Output of a DFT surrogate for materials that may not exist (not calculations).

CCrMoTa2 (C222) was studied in ML-r2SCAN, where its mean linear CTE at 300 K equals 5.0 10⁻⁶/K.